Estimates from a network trained on simulations for materials that may not exist (not calculations):

compound & symmetry & theory & Drude plasma frequency [eV] \\
\hline
Ta4FeC2 & Cmcm & ML-r2SCAN meta-GGA & 2.9 \\